Machine-learning estimates, not calculations

monoclinic zirconium dioxide, Ga_Zr-Mo_Zr complex by ML-estimated hybrid DFT (HSE06) (remark: shallow levels aren't counted) -> (2-/-) thermodynamic transition level above the valence band edge 4.69 eV
HfZrO4 in Pc, interstitial Cu next to interstitial N, an ordered alloy by surrogate hybrid DFT (HSE06) -> binding energy E_b ((Cu_i-N_i)^{2+} from Cu_i^{+} + N_i^{+}, energy cost of separating the pair) 0.41 eV
ferroelectric orthorhombic hafnia, I_O-W_Hf complex by estimated hybrid DFT (HSE06) (remark: shallow levels aren't counted) -> (2+/3+) thermodynamic transition level above the valence band edge 2.79 eV
4H-silicon carbide, C_i-Mn_i complex by ML-hybrid DFT (HSE06) -> binding energy E_b ((C_i-Mn_i)^{-} from C_i^{-} + Mn_i^{0}, energy cost of separating the pair) 2.77 eV